Estimates, from a fitted model

For each compound: ML-estimated modulus of compression [GPa]; ML-estimated Debye temperature [K]; ML-estimated volume per atom [Å³]
Ta0.1Hf0.9C0.82 = 232 505 13.15
Co2O = 163 363 10.38
Cr2CoC = 240 567 9.77
SrAl2B2Br14 = 9.0 115 33.1
Ta3I8 = 19.2 121 33.6
PbBiN2Br (space group I4/mmm) = 49.2 178 21.0
LaMn2 = 55 215 20.3
NaSrCd2F7 (space group Fd-3m) = 69 317 14.05
Ho2Ir2S7 = 111 293 18.49
Cs3Ca2F7 = 39.7 271 20.4
Lu0.95Pr0.05 = 47.5 181 29.7
NaLiSe = 31.5 324 20.3
CeGeO4 = 171 438 12.67
H11C6Br0.75Cl0.25O = 9.4 247 9.61
Fe3PO6.79Se0.21 = 136 485 11.64
Tm0.4Sc0.6N = 207 638 12.23